compound & theory & remark & work of separation [J/m²] \\
\hline
film of tetragonal VNi$_3$(112) on trigonal CaMg$_2$N$_2$(10$\bar{1}$1) & ML-r²SCAN+rVV10 & this method failed a lab check & 1.7 \\
film of cubic PbSe(100) on rhombohedral CdCl$_2$(0001) & ML-r²SCAN+rVV10 & this method failed a lab check & 0.2 \\
film of MAX-phase Ti$_2$AlN(0001) on hexagonal MoN(10$\bar{1}$0) & ML-r²SCAN+rVV10 & this method failed a lab check & 5.2 \\
film of cubic SiC$_2$N$_4$(111) on cubic RbI(100) & ML-r²SCAN+rVV10 & this method failed a lab check & 0.5 \\
film of cubic TmMg(111) on hexagonal Ti(10$\bar{1}$0) & ML-r²SCAN+rVV10 & this method failed a lab check & 3.0 \\
Fm-3m NdTe(100) on C2/c GdNbO4(010) & ML-r²SCAN+rVV10 & this method failed a lab check & 0.7 \\
film of tetragonal ZnGa$_2$Se$_4$(001) on orthorhombic BiVO$_4$(010) & ML-r²SCAN+rVV10 & this method failed a lab check & 0.7 \\
film of trigonal Cs$_2$PtC$_2$(10$\bar{1}$0) on cubic Ba$_3$SnO(100) & ML-r²SCAN+rVV10 & this method failed a lab check & 0.5 \\
Fm-3m Al(100) on Pbcn FeAl3Si2(110) & ML-r²SCAN+rVV10 & this method failed a lab check & 2.1 \\
P-3m1 SrZn2As2(10-11) on P21/c La2SiO5(010) & ML-r²SCAN+rVV10 & this method failed a lab check & 0.7 \\
film of cubic TmAu(100) on orthorhombic RbO(011) & ML-r²SCAN+rVV10 & this method failed a lab check & 0.6 \\
Cmcm VB(010) on Pn-3m SiC2N4(111) & ML-r²SCAN+rVV10 & this method failed a lab check & 2.4 \\
film of tetragonal Bi$_2$O$_2$Se(101) on 2H-AgAlO$_2$(10$\bar{1}$0) & ML-r²SCAN+rVV10 & this method failed a lab check & 0.5 \\
film of orthorhombic V$_3$B$_4$(112) on trigonal Si$_3$N$_4$(10$\bar{1}$0) & ML-r²SCAN+rVV10 & this method failed a lab check & 2.7 \\
film of hexagonal Nb$_2$GaC(0001) on monoclinic SrAl$_4$O$_7$(110) & ML-r²SCAN+rVV10 & this method failed a lab check & 2.0 \\
film of rhombohedral RbLaO$_2$(0001) on rhombohedral NaLuS$_2$(0001) & ML-r²SCAN+rVV10 & this method failed a lab check & 1.1 \\